Estimated by a model fitted to DFT

Crystal & Theory & Remark & Work of separation [J m-2] \\
\hline
Pd$_{4}$Se(100) [P-42$_{1}$c] grown on ZrTe$_{3}$(001) [P2$_{1}$/m] & surrogate r2SCAN+rVV10 & - & 1.7 \\
P63/mmc Pt2Si3(10-10) on P63/mmc Ti(10-11) & surrogate r2SCAN+rVV10 & - & 4 \\
Ti$_{3}$Se$_{4}$(10-10) [P6$_{3}$/m] grown on Fe$_{3}$Al$_{2}$Si$_{4}$(010) [Cmcm] & surrogate r2SCAN+rVV10 & - & 2 \\
SrGa$_{4}$(112) [I4/mmm] grown on Pt(100) [Fm-3m] & surrogate r2SCAN+rVV10 & - & 3.9 \\
Fm-3m PrH2(111) on P63/mmc Hf3Al3C5(0001) & surrogate r2SCAN+rVV10 & - & 1.8 \\
Pt$_{2}$Ge(10-10) [P-62m] grown on CaMoO$_{4}$(101) [I4$_{1}$/a] & surrogate r2SCAN+rVV10 & this method failed a lab check: work of separation & 0.7 \\
FePt(001) [P4/mmm] grown on Cu$_{6}$Sn$_{5}$(001) [C2/c] & surrogate r2SCAN+rVV10 & - & 3.4 \\
TmMg(100) [Pm-3m] grown on Sm$_{2}$O$_{2}$S(01-11) [P-3m1] & surrogate r2SCAN+rVV10 & this method failed a lab check: work of separation & 2.2 \\
Pm-3m VTc(111) on P3121 Te(10-10) & surrogate r2SCAN+rVV10 & this method failed a lab check: work of separation & 3.2 \\
TbAs(100) [Fm-3m] grown on Ba$_{2}$NF(10-14) [R-3m] & surrogate r2SCAN+rVV10 & this method failed a lab check: work of separation & 1.1 \\
NbSe$_{3}$(10-1) [P2$_{1}$/m] grown on ZrO$_{2}$(100) [P4$_{2}$/nmc] & surrogate r2SCAN+rVV10 & this method failed a lab check: work of separation & 0.4 \\
I4/m Ti5Te4(100) on F-43m ScPdSb(110) & surrogate r2SCAN+rVV10 & this method failed a lab check: work of separation & 1.1 \\